ML estimates for possibly hypothetical materials.

formula & symmetry & functional & predicted band-gap energy [eV] \\
\hline
BaCu2As4 (barium copper arsenide) & P-6m2, No. 187 & ML-r²SCAN & 0.00 \\